According to ML-DFT-r2SCAN, O2IrIn (space group F-43m) has an elastic tensor component C11 of 241 GPa.
According to ML-r2SCAN+rVV10, Ag3PdSe2Te2 (space group C2) has an elastic tensor component C11 of 71 GPa.
At the ML-DFT-r2SCAN level, Zr5AgSn3 (space group P63/mcm) shows an elastic tensor component C11 of 207 GPa.
According to ML-DFT-r2SCAN, La2Fe2Al3 (space group C2/m) has an elastic tensor component C11 of 109 GPa.
At the ML-DFT-r2SCAN level, Pr2As4ClO8F (space group P3) shows an elastic tensor component C11 of 103 GPa.
At the ML-DFT-r2SCAN level, MgRuNbO6 (space group P42nm) shows an elastic tensor component C11 of 240 GPa.
According to ML-r2SCAN+U, Cr4OF11 (space group P2) has an elastic tensor component C11 of 105 GPa.
At the ML-DFT-r2SCAN level, LaInGa4BRu2 (space group Ibam) shows an elastic tensor component C11 of 203 GPa.
According to ML-DFT-r2SCAN, Zn3In2O6 (space group P21/m) has an elastic tensor component C11 of 207 GPa.
According to ML-DFT-r2SCAN, ZnBeTe2 (space group Pna21) has an elastic tensor component C11 of 101 GPa.
According to ML-DFT-r2SCAN, Ag2BeGeTe4 (space group I-4) has an elastic tensor component C11 of 65 GPa.
According to ML-DFT-r2SCAN, Mg2AgB3 (space group R3m) has an elastic tensor component C11 of 326 GPa.